# Neural-network predictions for real and hypothetical materials (not simulated directly)

Formula	Space group	Functional	Rigidity modulus [GPa]
Co1 Fe1 O2	Pna2₁	ML-r²SCAN+U	29.6
Ag4 Cl32 Cs1 Ga8 Rb3	P1̄	ML-r²SCAN+rVV10	5.8
Au1 Bi1 Ga2 Y4	P6̄m2	ML-r²SCAN	33.7
Ga1 La2 Pd3	Fmmm	ML-r²SCAN	14.9
Cl1 I5 Lu2	C2	ML-r²SCAN	4.46
Ca1 S6 Y2 Zr1	C2/m	ML-r²SCAN+rVV10	28.8
Ca1 O1 Zr3	Cmcm	ML-r²SCAN	48.7
Cu3 F8 Li2	P4₃32	ML-r²SCAN+U	22.5
As1 Cu2 Ga1 Se2	Pmn2₁	ML-r²SCAN	24.2
LaSeI	Pbca	ML-r²SCAN	17.2
antimony(III) oxide fluoride	P4/nmm	ML-r²SCAN	22.7
Ga1 Mn2 Pt9	P4/mmm	ML-r²SCAN	83
MnNi2Sn6F18	C2/c	ML-r²SCAN+U+rVV10	15.4
Cs3 Na1 Sn4	Cmcm	ML-r²SCAN	5.8
Sr2Au3Zn4Ga	P-4m2	ML-r²SCAN	16.7
Co1 In2	P1̄	ML-r²SCAN	32.3
Co4 Gd9 Nd3 O24	Imm2	ML-r²SCAN+U	73
Ge1 S5 V5	C2/m	ML-r²SCAN	58
H6 Hf1 Ni2 Ti1	Pbca	ML-PBEsol	67
Hg1 Mg2 S3	Pnnm	ML-r²SCAN+rVV10	17.6
Pd5 Sn1 Y6	Cmmm	ML-r²SCAN	30.0
Ga1 Sb1 Sc2	Cmcm	ML-r²SCAN	45.1
Mn1 O9 P3 Tl1	P2/c	ML-r²SCAN+U	22.7
oxygen	P3₁21	ML-r²SCAN+rVV10	14.8